Surrogate-model predictions for materials that may not exist (not first-principles results).

La2MgPtO6 [P21/c]; ML-PBEsol+U; static dielectric constant 19
Sr2Ge5N8 [Pmn2_1]; ML-DFT (r2SCAN); static dielectric constant 15
KCuV3O9 [P-6c2]; ML-r2SCAN+U and HSE06; static dielectric constant 8
Mg5Mo2O8 [I4/mmm]; ML-r2SCAN+U and HSE06; static dielectric constant 11
TiZr3O6 [R-3]; ML-r2SCAN+U; static dielectric constant 23
CuInMo2O8 [C2/c]; ML-DFT (r2SCAN); static dielectric constant 22
CaMn16O32 [P1]; ML-r2SCAN+U and HSE06; static dielectric constant 14
β-ytterbium borate; ML-DFT (r2SCAN); static dielectric constant 12
ordered Hg0.2Zn0.8SiAs2 [I-4]; ML-r2SCANh; static dielectric constant 13
S2O5 [I4/mmm]; ML-r2SCAN and r2SCAN+rVV10; static dielectric constant 5.8
Ba2Eu4Sc3H21 [C2/c]; ML-r2SCAN0; static dielectric constant 14
NaBSe2O8 [P2/c]; ML-DFT (r2SCAN); static dielectric constant 6.0
Ba6Y2Te3O18 [P31m]; ML-DFT (r2SCAN); static dielectric constant 19
Nd3GaS6 [Cmc2_1]; ML-HSEsol; static dielectric constant 12
ZrSi2S6 [C2]; ML-DFT (r2SCAN); static dielectric constant 10
Ba8Ti3Sn5O24 [Pm-3m]; ML-DFT (r2SCAN); static dielectric constant 34
MgTa2N4 [Cm]; ML-DFT (r2SCAN); static dielectric constant 74
Ca2TiAlGa2Cl18 [P-31m]; ML-r2SCAN+U+rVV10 and HSE06; static dielectric constant 5.9
AgBi2Te3F [P2_1/m]; ML-r2SCAN and r2SCAN+rVV10; static dielectric constant 77
CrVO4-type ferric vanadate; ML-r2SCAN+U, with HSE06's ε∞; static dielectric constant 15
Mn8Cr8In14FeO46 [P2_1/c]; ML-r2SCAN+U and HSE06; static dielectric constant 16
LaBiRuO5 [Pbcn]; ML-PBEsol+U; static dielectric constant 31
Zn3Cd2Fe20Co5O40 [P21]; ML-r2SCAN and HSE06; static dielectric constant 14
LiCaGe3P5 [P-1]; ML-DFT (r2SCAN); static dielectric constant 16
Zn2AuScO4 [P-3m1]; ML-r2SCAN+U and HSE06; static dielectric constant 11
TlMn3AuTe4 [Ima2]; ML-DFT (r2SCAN); static dielectric constant 16
CaZrO3 [Imma]; ML-DFT (r2SCAN); static dielectric constant 52
Tl3TaTe4 [Pmn21]; ML-HSEsol; static dielectric constant 16
CsNaF3 [Pnma]; ML-PBEsol+U; static dielectric constant 8
Sr2GaSnN3 [P2_1/c]; ML-r2SCAN and HSE06; static dielectric constant 15
Ni4TiGeBr8 [P1]; ML-r2SCAN+U and HSE06; static dielectric constant 9
LaZn3As3 [R-3]; ML-DFT (r2SCAN); static dielectric constant 25